# Approximate values from a learned model for real and hypothetical materials

[ML-r2SCAN+rVV10 and r2SCAN] InRb3S3 (space group P3121, trigonal): maximum e_31,f = 0.207 C/m²
[ML-r2SCAN+U and HSE06] Ni2O12PS2Y (space group I4122, tetragonal): maximum e_31,f = 0.161 C/m²
[ML-r²SCAN] N6UZr3 (space group Cmc21, orthorhombic): maximum e_31,f = 0.91 C/m²
[ML-r2SCAN+rVV10 and r2SCAN] GaGePSe (space group P3m1, trigonal): maximum e_31,f = 0.109 C/m²
[ML-r2SCAN+rVV10 and r2SCAN] BaMgP2Sr (space group Cmc21, orthorhombic): maximum e_31,f = 0.84 C/m²
[ML-r²SCAN] Hf3N6W (space group Cmc21, orthorhombic): maximum e_31,f = 0.69 C/m²
[ML-r2SCAN+U and HSE06] Mn3MoO8 (space group P1, triclinic): maximum e_31,f = 0.84 C/m²
[ML-r2SCAN+rVV10 and HSE06] ISeTc (space group R3m, rhombohedral): maximum e_31,f = 0.115 C/m²